Machine-learning estimates for known or invented materials

At the ML-r²SCAN shifted to the HSE06 gap level, rhombohedral F₁₂Ga₃K₂Rb (R3̄m) shows a static refractive index n(0) of 1.41.